1. tetragonal InAsS4 [P-421m, no. 113]: ML-r2SCAN+rVV10 electron effective mass 0.94 m_e
2. GaAlN2 [Pmc21], interstitial H, in the growth that favours it most: ML-r2SCAN with HSE06 band edges (remark: further charges may be stable) formation energy with Fermi level in mid gap 2.17 eV
3. In(101) on LaInO3(001) (orthorhombic perovskite structure): ML-r2SCAN+rVV10 with HSE06 band edges electron barrier 1.37 eV
4. Rb8AuIn11 [R-3c], (11-20) surface, from the bulk band edges: ML-DFT-HSE06 ionization potential 2.44 eV
5. YHf2Zn9 [R-3m]: ML-DFT-r2SCAN formation energy -0.31 eV/atom
6. monoclinic BaW(PO4)2 [C2/m, no. 12]: ML-DFT-HSE06 electronic permittivity 3.02
7. triclinic AgIn3Se5 [P1, no. 1]: ML-r2SCAN+rVV10 hole mass 0.81 m_e
8. cubic La3Ga [Pm-3m, no. 221]: ML-DFT-r2SCAN shear modulus 20.1 GPa